Crystal  Symmetry  Method  Work function Φ [eV]
(0 0 1)-oriented TiCr2As surface  I-4m2  ML-r2SCAN  3.72